Formula & Functional & Remark & Electron barrier [eV] \\
\hline
TiN(100)/PrBr3(10-10) interface & ML-r2SCAN+rVV10 with HSE06 band edges & this method failed a lab check; 4f levels left out & 0.35 \\
Li(111)/K2O(111) interface, fit 2 & ML-r2SCAN+rVV10 with HSE06 band edges & this method failed a lab check & 1.74 \\
I4/mcm TiSb2(110) on P41212 TeO2(101) & ML-r2SCAN+rVV10 with HSE06 band edges & this method failed a lab check & 1.40 \\
PdGe(011)/CoCr2O4(110) interface & ML-r2SCAN+rVV10 with HSE06 band edges & this method failed a lab check & 1.88 \\
PdSb2(100)/SrS(100) interface & ML-r2SCAN+rVV10 with HSE06 band edges & this method failed a lab check & 1.95 \\
HfSi(001)/AlGaN2(010) [wurtzite (10-10)] interface & ML-r2SCAN+rVV10 with HSE06 band edges & this method failed a lab check & 1.78 \\
LaPd3(111)/BaS(100) interface & ML-r2SCAN+rVV10 with HSE06 band edges & this method failed a lab check & 0.48 \\
HoMg(110)/SnWO4(010) interface & ML-r2SCAN+rVV10 with HSE06 band edges & this method failed a lab check; 4f levels left out & 0.00 \\